{"formula": "tetragonal Sn3As4", "sg": "I-42m, tetragonal", "case": "point defect V_As⁰, As-rich conditions", "xc": "ML-r2SCAN", "E_f [eV]": 1.46}
{"formula": "L12 ThRh3 (110)/rhombohedral Bi4Se3 (0001) stack", "xc": "ML-r2SCAN+rVV10", "remark": "this method failed a lab check", "ideal work of separation (W_sep) [J/m^2]": 2.58}
{"formula": "monoclinic AsO2(OH)·H2O", "sg": "P2_1, monoclinic", "xc": "ML-HSE06", "estimated bandgap [eV]": 5.76}
{"formula": "(11-1) monoclinic CoFe2MnB4 surface", "sg": "Pm, monoclinic", "xc": "ML-PBEsol", "γ_surf [J/m^2]": 2.68}
{"formula": "monoclinic SnCdAsP", "sg": "Cc, monoclinic", "case": "point defect Li_Cd", "xc": "ML-r2SCAN with HSE06 band edges", "remark": "further charges may be stable", "acceptor ionization energy (0/-1) [eV]": 0.01}
{"formula": "R-3m Sr3V2O8(0001) on F-43m ZnSe(110)", "xc": "ML-r2SCAN+rVV10 with HSE06 band edges", "valence band offset ΔE_v (positive if lower in ZnSe) [eV]": -1.54}
{"formula": "ZrVSi/InGaAs2 (110) stack", "xc": "ML-r2SCAN with HSE06 band edges", "remark": "this method failed a lab check", "E_c − E_F at the interface [eV]": -0.14}
{"formula": "ZnAl2GeN4", "sg": "I-4", "xc": "ML-r2SCAN", "remark": "without LO-TO splitting", "maximum zone-center phonon frequency (no LO-TO splitting) [cm^-1]": 764}
{"formula": "hexagonal Fe3GaHf3N3", "sg": "P6_3/mmc, hexagonal", "case": "point defect V_Ga⁰, Ga-rich conditions", "xc": "ML-r2SCAN", "E_f [eV]": 2.35}
{"formula": "triclinic Sr3PbGa8Se16O48", "sg": "P1, triclinic", "xc": "ML-HSE06", "estimated bandgap [eV]": 4.65}
{"formula": "SrCrSi(PO4)3", "sg": "R-3", "xc": "ML-r2SCAN+U", "bulk modulus B [GPa]": 83}
{"formula": "tetragonal Al4ZnLi2", "sg": "P4/mmm, tetragonal", "xc": "ML-r2SCAN", "E_f [eV/atom]": -0.08}
{"formula": "BaPbP2O7", "sg": "Pnma", "xc": "ML-r2SCAN", "m_h* [mₑ]": 4.5}
{"formula": "melt-quenched amorphous Ta0.55Zr0.45Ox", "xc": "ML-r2SCAN+rVV10", "remark": "a learned potential made the glass", "formation energy [eV/atom]": -3.30}
{"formula": "tetragonal WO3 (001)/rhombohedral Ba2NF (0001) heterostructure", "xc": "ML-r2SCAN+rVV10 with HSE06 band edges", "valence band offset ΔE_v (positive if lower in Ba2NF) [eV]": -2.12}
{"formula": "orthorhombic Bi2O2BrI", "sg": "Pmm2, orthorhombic", "xc": "ML-HSE06", "estimated bandgap [eV]": 2.45}
{"formula": "Sr15Zn2Ti8O35", "sg": "C2/c", "xc": "ML-HSE06", "estimated bandgap [eV]": 1.64}
{"formula": "melt-quenched amorphous Ge–As–Se–S (21 at.% Ge, 36 at.% As, 14 at.% Se and 29 at.% S)", "xc": "an ML model of a learned potential", "density [g/cc]": 3.75}
{"formula": "amorphous Na45Y26Bi23Al6 oxide", "xc": "ML-r2SCAN+rVV10", "remark": "a learned potential made the glass", "formation energy [eV/atom]": -2.40}
{"formula": "melt-quenched amorphous Al0.53La0.32Nb0.15Ox", "xc": "ML-r2SCAN with HSE06's shift", "remark": "a learned potential made the glass; this method failed a lab check", "estimated optical band gap E_g from the Tauc plot [eV]": 4.78}
{"formula": "(31-1) monoclinic Ta2Zr2Si3 surface", "sg": "C2/m, monoclinic", "xc": "ML-r2SCAN", "γ_surf [J/m^2]": 2.01}
{"formula": "Mg (0001) bonded to wurtzite-type AlN (10−10)", "xc": "ML-r2SCAN+rVV10", "remark": "this method failed a lab check", "separation work [J/m^2]": 1.52}
{"formula": "monoclinic Bi2Pt5V", "sg": "Pm, monoclinic", "xc": "ML-HSE06", "estimated bandgap [eV]": 0.00}
{"formula": "orthorhombic SiSeS", "sg": "Cmmm, orthorhombic", "case": "point defect P_Si, at the allowed chemical potentials that minimize its formation energy", "xc": "ML-r2SCAN+rVV10 with HSE06 band edges", "remark": "further charges may be stable", "midgap formation energy [eV]": 1.03}
{"formula": "monoclinic Ru4Hf2Lu6O21", "sg": "C2/m, monoclinic", "xc": "ML-r2SCAN", "m_h* [mₑ]": 5.9}
{"formula": "(100) cubic HgNi2Zn2O5 surface", "sg": "Fm-3, cubic", "xc": "ML-r2SCAN", "γ_surf [J/m^2]": 0.92}
{"formula": "NaH11C12I2N4", "sg": "I-42d", "xc": "ML-HSE06", "high-frequency dielectric constant ε_∞": 2.91}
{"formula": "cubic Tb2SiO7C", "sg": "F-43m, cubic", "xc": "ML-HSE06", "remark": "4f levels left out", "estimated bandgap [eV]": 6.58}
{"formula": "CaNiZn", "sg": "C2/m", "xc": "ML-r2SCAN", "estimated bandgap [eV]": 0.00}
{"formula": "monoclinic Au2ScZr7La14", "sg": "P2/m, monoclinic", "xc": "ML-r2SCAN+rVV10", "bulk modulus B [GPa]": 41.0}
{"formula": "(100) orthorhombic WZrSi surface", "sg": "Pnma, orthorhombic", "xc": "ML-r2SCAN+rVV10", "γ_surf [J/m^2]": 3.11}
{"formula": "a-AlLaO3 deposited on GaAs", "xc": "ML-r2SCAN with hybrid band edges", "remark": "a learned potential made the glass; this method failed a lab check", "conduction-edge offset (barrier for electrons) [eV]": 2.22}